crystal; symmetry; method; remark; predicted bandgap energy [eV]
C2GeTi3 MAX phase; -; ML-HSE06 hybrid DFT; -; 0.0
Br6Cs2K3Rb; C2/m, No. 12; ML-HSE06 hybrid DFT; -; 5.6
CsCuGaSe3; C222; ML-HSE06 hybrid DFT; -; 0.0
KNa2O2Pt; Pnnm, No. 58; ML-HSE06+D3; -; 1.9
Ag2In2MgS5; C2, No. 5; ML-DD-RSH-CAM with spin-orbit coupling; -; 2.5
CrAs3O5; P212121; ML-HSE06 hybrid DFT; -; 2.9
InLa3Te6; R-3m, No. 166; ML-GW (G₀W₀@r2SCAN); -; 1.1
Co10Ga3Pr; Fmm2, No. 42; ML-HSE06 hybrid DFT; 4f levels left out; 0.0
Cu15Sb15SiTeTl16; Amm2, No. 38; ML-HSEsol; -; 0.0
K3CeY2Se6; Pc; ML-HSE06+D3; -; 3.0
BaH3N4O2Si; P21/c, No. 14; ML-HSE06 hybrid DFT; -; 5.5
AlCuS6Zn4; C222, No. 21; ML-HSE06 hybrid DFT; -; 2.9
Au3Sn; I4/mmm, No. 139; ML-HSE06 hybrid DFT; -; 0.0
BeC2Ga2; R-3m, No. 166; an ML model of an optimally tuned hybrid; -; 1.5
Mo2O9SeTi; P21, No. 4; ML-HSE06 hybrid DFT; -; 2.5
AuGaTi; P63mc, No. 186; ML-HSE06 hybrid DFT; -; 0.0
Au5Na3Sb2SiTe2; P-3m1, No. 164; ML-HSE06 hybrid DFT; -; 0.0
O12S3ScTm3; Pca21, No. 29; ML-HSE06 hybrid DFT; 4f levels left out; 5.2
BaLi2S2; I4/mmm, No. 139; ML-HSE06 hybrid DFT; -; 3.0
SSbTm; Pnma, No. 62; ML-HSE06 hybrid DFT; 4f levels left out; 0.0
Hg2SnSiP4; I-4; an ML model of an optimally tuned hybrid with spin-orbit coupling; -; 1.1
F6SnSr4; R3m, No. 160; ML-HSE06 hybrid DFT; -; 1.5
CoNiP2Sc; I-4m2, No. 119; ML-HSE06 hybrid DFT; -; 0.0
Ca7O64RaZn56; Cm, No. 8; ML-HSE06 hybrid DFT; -; 2.6
K2Rh2Se3; Pnma; ML-HSE06 hybrid DFT; -; 1.5
O2HfS5; P6mm; ML-HSE06 hybrid DFT; -; 2.3
Ba2SiSb6; C2/c; ML-DD-r2SCANH with spin-orbit coupling; -; 0.7
HfN5NiY3; Cm, No. 8; ML-HSE06 hybrid DFT; -; 1.1
O5Rb3Ta; P21/c, No. 14; ML-HSE06 hybrid DFT; -; 5.1
InAlS2; I-42d; ML-DD-r2SCANH with spin-orbit coupling; -; 2.6
S6Si2Zr; P21/c, No. 14; ML-HSE06 hybrid DFT; -; 2.3
Al21Ga4Sb32Sc7; I-4m2, No. 119; ML-HSE06 with spin-orbit coupling; -; 0.9